Approximate values from a learned model for known or invented materials:

ML-r²SCAN run on BiO2 (bismuth tetroxide) [#14] finished: electronic polarizability volume = 7.0 Å³ per formula unit
ML-r²SCAN run on RbSn(SO4)F [#2] finished: electronic polarizability volume = 12.2 Å³ per formula unit
ML-HSE run on TmCuO3 (thulium copper oxide) [#62] finished: electronic polarizability volume = 8.5 Å³ per formula unit
ML-HSE run on MgInGa2BiF14 [#4] finished: electronic polarizability volume = 17.5 Å³ per formula unit
ML-HSE run on HfAl2In4Ga4O17 [#2] finished: electronic polarizability volume = 33.0 Å³ per formula unit
ML-HSE run on SO3 (sulphur trioxide) [#130] finished: electronic polarizability volume = 4.09 Å³ per formula unit
ML-HSE run on CrMnTaO6 (chromium manganese tantalum oxide) [#102] finished: electronic polarizability volume = 14.0 Å³ per formula unit
ML-r²SCAN run on Ba3Eu4O9 (barium europium oxide) [#31] finished: electronic polarizability volume = 35.2 Å³ per formula unit
ML-HSE run on LuMoN3 [C2/c] finished: electronic polarizability volume = 11.3 Å³ per formula unit
ML-r2SCAN and r2SCAN+rVV10 run on Mg2Ga2Te5 (magnesium gallium telluride) [#164] finished: electronic polarizability volume = 45.4 Å³ per formula unit
ML-r2SCAN+rVV10 and HSE06 run on CsCeSe2 (cesium cerium selenide) [#166] finished: electronic polarizability volume = 18.6 Å³ per formula unit
ML-HSE run on V12Si5O24 [#5] finished: electronic polarizability volume = 56.2 Å³ per formula unit
ML-HSE run on TlScO2 (thallium scandium oxide) [#166] finished: electronic polarizability volume = 8.6 Å³ per formula unit
ML-HSE run on InHF2 [#166] finished: electronic polarizability volume = 5.05 Å³ per formula unit
ML-HSE run on AlMoSbO6 [#102] finished: electronic polarizability volume = 12.6 Å³ per formula unit
ML-HSE run on Ca4TaSi2N7 [#74] finished: electronic polarizability volume = 25.5 Å³ per formula unit